Output of a DFT surrogate

* Lu2Sn2O7 [P21/m]: ML-HSE06 (remark: without LO-TO splitting) highest phonon wavenumber at q = 0 (without LO–TO splitting) 804 1/cm
* Mg2FeGeSe3S [Cm]: ML-r2SCAN+rVV10 (remark: without LO-TO splitting) highest phonon wavenumber at q = 0 (without LO–TO splitting) 331 1/cm
* Tl₁₅Cs₅Fr₄Br₂₄ [C2/m, No. 12]: ML-r2SCAN+rVV10 (remark: without LO-TO splitting) highest phonon wavenumber at q = 0 (without LO–TO splitting) 135 1/cm
* Ca₂K₂SiS₅ [P1, No. 1]: ML-B3LYP (remark: without LO-TO splitting) highest phonon wavenumber at q = 0 (without LO–TO splitting) 543 1/cm
* CaSrRaSe₃ [Pnma, No. 62]: ML-r2SCAN+rVV10 (remark: without LO-TO splitting) highest phonon wavenumber at q = 0 (without LO–TO splitting) 224 1/cm
* MgPm₂Se₄ [Fd3̄m, No. 227]: ML-r2SCAN+rVV10 (remark: without LO-TO splitting) highest phonon wavenumber at q = 0 (without LO–TO splitting) 254 1/cm
* In₂SrAsP [P3̄m1, No. 164]: ML-r2SCAN+rVV10 (remark: without LO-TO splitting) highest phonon wavenumber at q = 0 (without LO–TO splitting) 265 1/cm
* Sm₂O₆Se [C2/c, No. 15]: ML-HSE06 (remark: without LO-TO splitting) highest phonon wavenumber at q = 0 (without LO–TO splitting) 915 1/cm
* Ga₂Sb₄PtS₆ [P1̄, No. 2]: ML-r2SCAN+rVV10 (remark: without LO-TO splitting) highest phonon wavenumber at q = 0 (without LO–TO splitting) 375 1/cm
* FeSe₂O₅ [Pnma, No. 62]: ML-r2SCAN+U (remark: without LO-TO splitting) highest phonon wavenumber at q = 0 (without LO–TO splitting) 875 1/cm
* Ge₂₉C₃₁ [Cm, No. 8]: ML-r2SCAN (remark: without LO-TO splitting) highest phonon wavenumber at q = 0 (without LO–TO splitting) 977 1/cm
* Ag2CuVTe4 [P-42m]: ML-r2SCAN+rVV10 (remark: without LO-TO splitting) highest phonon wavenumber at q = 0 (without LO–TO splitting) 278 1/cm
* chalcopyrite GaSb₀.₅As₀.₅: ML-r2SCAN+rVV10 (remark: without LO-TO splitting) highest phonon wavenumber at q = 0 (without LO–TO splitting) 256 1/cm
* Ag₂Ga₁₅LiTe₄Se₈O₁₂ [P2₁/c, No. 14]: ML-r2SCAN (remark: without LO-TO splitting) highest phonon wavenumber at q = 0 (without LO–TO splitting) 801 1/cm
* Ba₂ZnS₃ [P3, No. 143]: ML-r2SCAN+rVV10 (remark: without LO-TO splitting) highest phonon wavenumber at q = 0 (without LO–TO splitting) 326 1/cm
* Sn₂BaRb₂O₆ [I4/mmm, No. 139]: ML-r2SCAN (remark: without LO-TO splitting) highest phonon wavenumber at q = 0 (without LO–TO splitting) 641 1/cm
* YBi2S5 [C2]: ML-r2SCAN+rVV10 (remark: without LO-TO splitting) highest phonon wavenumber at q = 0 (without LO–TO splitting) 361 1/cm
* BaMgIn3Fe6S11 [P21/m]: ML-r2SCAN (remark: without LO-TO splitting) highest phonon wavenumber at q = 0 (without LO–TO splitting) 376 1/cm
* KO₃ [P1̄, No. 2]: ML-r2SCAN (remark: without LO-TO splitting) highest phonon wavenumber at q = 0 (without LO–TO splitting) 1172 1/cm
* Rb3EuCu2SbF7 [P-3m1]: ML-r2SCAN (remark: without LO-TO splitting) highest phonon wavenumber at q = 0 (without LO–TO splitting) 427 1/cm
* Al₂CaO₄ [Fd3̄m, No. 227]: ML-r2SCAN (remark: without LO-TO splitting) highest phonon wavenumber at q = 0 (without LO–TO splitting) 771 1/cm
* IrSi3As3 [P21]: ML-r2SCAN (remark: without LO-TO splitting) highest phonon wavenumber at q = 0 (without LO–TO splitting) 471 1/cm
* Pd₂OH₃ [Pm, No. 6]: ML-PBEsol+U (remark: without LO-TO splitting) highest phonon wavenumber at q = 0 (without LO–TO splitting) 2339 1/cm
* CaBr₂ [Pnma, No. 62]: ML-r2SCAN+rVV10 (remark: without LO-TO splitting) highest phonon wavenumber at q = 0 (without LO–TO splitting) 224 1/cm